Values estimated by a neural network for real and hypothetical materials.

ML-r2SCAN run on ZnO (000-1)–Dy interface finished: interface energy = -7.10 J/m²
ML-r2SCAN run on ZnO (10-10)–Eu interface finished: interface energy = -5.22 J/m²
ML-r2SCAN run on Pd2Ge on ZnS(110) finished: interface energy = 1.34 J/m²
ML-r2SCAN run on 3C-SiC (110)–Zr3In interface finished: interface energy = 1.16 J/m²
ML-r2SCAN run on BAs (110)–TaCr2 interface finished: interface energy = 1.29 J/m²
ML-r2SCAN run on Si (111)–Hf2Ga3 interface, with Er segregation finished: interface energy = 0.33 J/m²
ML-r2SCAN run on F-terminated diamond (100)–CoAl interface finished: interface energy = -2.29 J/m²
ML-r2SCAN run on O-terminated diamond (110)–HfPt3 interface finished: interface energy = 1.04 J/m²
ML-r2SCAN run on 4H-SiC (0001)–Nb3Ga2 interface finished: interface energy = 2.22 J/m²
ML-r2SCAN run on AlN (0001)–Y5Ge3 interface finished: interface energy = 1.53 J/m²
ML-r2SCAN run on AlGaN2 (0001)–CaAl2 interface finished: interface energy = 0.45 J/m²
ML-r2SCAN run on AlAs (001)–Sb interface finished: interface energy = 0.73 J/m²
ML-r2SCAN run on AlN (000-1)–TiSi interface finished: interface energy = 2.26 J/m²
ML-r2SCAN run on Si (111)–VP interface finished: interface energy = 1.53 J/m²
ML-r2SCAN run on O-terminated diamond (100)–ScGe interface finished: interface energy = -5.62 J/m²
ML-r2SCAN run on diamond (111)–Pd5B2 interface finished: interface energy = 3.71 J/m²